Estimates, from a fitted model

For each compound: ML-estimated band gap [eV]; ML-estimated bulk modulus B [GPa]; ML-estimated formation enthalpy [eV per atom]; ML-estimated Debye characteristic temperature [K]; ML-estimated elastic modulus [gigapascals]
Cd0.75Cu0.25H0.24O2 is 2.18, 78, -0.82, 290, 71
Gd0.98Eu0.009Sr0.001La0.01AlO3 is 7.07, 198, -3.72, 600, 300
SrBa2SeO6 is 3.80, 111, -2.48, 380, 130
KInO1.7Te0.3 is 2.14, 57, -1.70, 270, 64
Sr0.9Ba0.1B6 is 1.56, 162, -0.48, 810, 270
NbH12C4Br is 3.63, 10.6, -0.23, 260, 16
BiSCl0.8I0.2 is 1.77, 29.2, -0.64, 160, 36
Ba2Ge4O9F2 is 4.97, 81, -2.54, 380, 100
Zn0.66Cd0.34O (P6_3mc) is 2.56, 127, -1.60, 350, 90
Cs0.98Rb0.02InSe2 is 2.77, 18.3, -1.09, 140, 23
BaK2P2O7 is 6.97, 42.4, -2.85, 340, 52
ordered AgTe0.5Se1.5 is 1.21, 28.3, -0.10, 140, 28
Ba0.17Ge0.83Sb2Te4 is 0.43, 34.1, -0.24, 170, 48
AlNa5Se4 is 3.01, 27.2, -1.28, 230, 30
Rb2CaSe2H4O2 is 3.58, 19.8, -1.36, 200, 25
BeLi2B2O5 is 7.93, 81, -2.74, 750, 140
NiLu2SrO5 is 2.44, 148, -3.08, 370, 190
HoBrO is 5.61, 46.6, -3.29, 230, 69
Ba2MnAg1.86Se1.7O0.3Si2 is 0.93, 54, -0.92, 220, 79
Ga3Cd2Ag3S8 is 2.42, 61, -0.66, 240, 55
GaGeSe is 1.44, 37.5, -0.57, 230, 57
BaAs2Se4 is 1.65, 22.6, -0.77, 170, 32
Na4BaS3 is 3.48, 32.7, -1.54, 300, 48
praseodymium niobate (PrNbO4) is 4.52, 132, -3.39, 390, 130